Surrogate-model predictions for possibly hypothetical materials

At the ML-DFT (r2SCAN) level, ScGa$_6$V intermetallic in P4/mmm shows a R at λ = 450 nm of 62.0 %.